formula & method & GB segregation free energy [eV] \\
\hline
F impurity in Cu at T = 400 K & ML-r2SCAN & -1.0 \\
C in Mo at 800 K & ML-r2SCAN & -2.2 \\
Rh in Ni at 500 K & ML-r2SCAN & -0.3 \\
Zn impurity in Mo at T = 800 K & ML-r2SCAN & -0.5 \\
Bi impurity in Cu at T = 450 K & ML-r2SCAN & -1.0 \\
Li impurity in Rh at T = 750 K & ML-r2SCAN & -0.3 \\
In impurity in Al at T = 650 K & ML-r2SCAN & -0.5 \\
N impurity in Al at T = 400 K & ML-r2SCAN & -0.4 \\